# Output of a DFT surrogate for possibly hypothetical materials

Task: estimate the ML-r²SCAN shifted to the HSE06 gap result for ZrCaGe3O9 (space group P-6c2).
Answer: threshold energy for direct absorption of 1 per micrometer 5.97 eV

Task: estimate the ML-r²SCAN shifted to the HSE06 gap result for ZnRb2Si2O6 (space group C2221).
Answer: threshold energy for direct absorption of 1 per micrometer 6.28 eV

Q: What does ML-r²SCAN+rVV10 shifted to the HSE06 gap give for C3H6BiBr2NS2 (space group C2/c)?
A: The threshold energy for direct absorption of 1 per micrometer is 3.70 eV.

Q: What does ML-r²SCAN+rVV10 shifted to the HSE06 gap give for sodium silver strontium bromide (NaAgSrBr4) (space group Imma)?
A: The threshold energy for direct absorption of 1 per micrometer is 4.33 eV.

Task: estimate the ML-r²SCAN+rVV10 shifted to the HSE06 gap result for HgNp2Cl6 (space group P-31m).
Answer: threshold energy for direct absorption of 1 per micrometer 3.17 eV

Q: What does ML-r²SCAN shifted to the HSE06 gap give for SrNa2Rb2GeSe5 (space group P-3)?
A: The threshold energy for direct absorption of 1 per micrometer is 2.57 eV.

Task: estimate the ML-r²SCAN+rVV10 shifted to the HSE06 gap result for Na2NbSeO2 (space group C2/m).
Answer: threshold energy for direct absorption of 1 per micrometer 2.07 eV

Q: What does ML-r²SCAN+U shifted to the HSE06 gap give for TlAg2MnF8 (space group P2/m)?
A: The threshold energy for direct absorption of 1 per micrometer is 2.05 eV.

Task: estimate the ML-r²SCAN+U shifted to the HSE06 gap result for BaTiWO6 (space group C2).
Answer: threshold energy for direct absorption of 1 per micrometer 4.89 eV

Q: What does ML-r²SCAN+rVV10 shifted to the HSE06 gap give for Ba2ZrB6S13 (space group C2/c)?
A: The threshold energy for direct absorption of 1 per micrometer is 2.65 eV.

Task: estimate the ML-r²SCAN shifted to the HSE06 gap result for Cs2In2ThS6 (space group Cc).
Answer: threshold energy for direct absorption of 1 per micrometer 3.64 eV

Q: What does ML-r²SCAN+rVV10 shifted to the HSE06 gap give for C13H21BrN2O (space group P-1)?
A: The threshold energy for direct absorption of 1 per micrometer is 4.61 eV.

Q: What does ML-r²SCAN shifted to the HSE06 gap give for barium samarium titanium oxide (BaSm2Ti3O10) (space group Cmcm)?
A: The threshold energy for direct absorption of 1 per micrometer is 4.31 eV.

Task: estimate the ML-r²SCAN+rVV10 shifted to the HSE06 gap result for calcium silver uranium oxide (Ca2Ag2UO6) (space group C2/m).
Answer: threshold energy for direct absorption of 1 per micrometer 3.67 eV

Q: What does ML-r²SCAN shifted to the HSE06 gap give for CsC3O4N (space group Pbca)?
A: The threshold energy for direct absorption of 1 per micrometer is 2.59 eV.

Q: What does ML-r²SCAN+rVV10 shifted to the HSE06 gap give for Ag3B24H18C4N8 (space group P-1)?
A: The threshold energy for direct absorption of 1 per micrometer is 2.95 eV.